Formula, Symmetry, Functional, Remark, Result
C14H18Br2Ge2Pd, "P-1, No. 2", ML-hybrid DFT (HSE06), -, estimated band gap with spin-orbit coupling 3.39 eV
Au (111)–Ta2O5 (110) interface, -, ML-r2SCAN+rVV10, this method failed a lab check, work of adhesion (at most twice the metal's surface energy) 0.75 J/m²